{"compound": "orthorhombic AlBe2CuS4", "space_group": "Pmn21, No. 31", "method": "ML-r2SCAN with spin–orbit coupling", "spin-splitting energy ΔE (VB) [meV]": 0.06}
{"compound": "cubic Zr2Sr2Si3O12", "space_group": "P213, No. 198", "method": "ML-r2SCAN with spin–orbit coupling", "spin-splitting energy ΔE (VB) [meV]": 0.08}
{"compound": "K2C3O3N3H", "space_group": "Cmcm", "method": "ML-r2SCAN with spin–orbit coupling", "spin-splitting energy ΔE (VB) [meV]": 0.00}
{"compound": "Ge2Nb2O7", "space_group": "P21", "method": "ML-r2SCAN with spin–orbit coupling", "spin-splitting energy ΔE (VB) [meV]": 0.25}
{"compound": "monoclinic S2ZnSb2", "space_group": "P21/c, No. 14", "method": "ML-r2SCAN with spin–orbit coupling", "spin-splitting energy ΔE (VB) [meV]": 0.00}
{"compound": "CaN", "space_group": "P212121", "method": "ML-r2SCAN with spin–orbit coupling", "spin-splitting energy ΔE (VB) [meV]": 0.23}
{"compound": "tetragonal BiBaCsO4", "space_group": "I4mm, No. 107", "method": "ML-r2SCAN with spin–orbit coupling", "spin-splitting energy ΔE (VB) [meV]": 3.56}
{"compound": "tetragonal CdLi2GeS4", "space_group": "I-4, No. 82", "method": "ML-r2SCAN with spin–orbit coupling", "spin-splitting energy ΔE (VB) [meV]": 0.00}
{"compound": "orthorhombic ZrHf2O6", "space_group": "Pbca, No. 61", "method": "ML-r2SCAN with spin–orbit coupling", "spin-splitting energy ΔE (VB) [meV]": 0.00}
{"compound": "triclinic In2TiSc2ZrO10", "space_group": "P-1, No. 2", "method": "ML-r2SCAN with spin–orbit coupling", "spin-splitting energy ΔE (VB) [meV]": 0.00}
{"compound": "trigonal V2ThSrO8", "space_group": "P-3m1, No. 164", "method": "ML-r2SCAN with spin–orbit coupling", "spin-splitting energy ΔE (VB) [meV]": 0.00}
{"compound": "monoclinic TlRbGeSeS2", "space_group": "C2/m, No. 12", "method": "ML-r2SCAN with spin–orbit coupling", "spin-splitting energy ΔE (VB) [meV]": 0.00}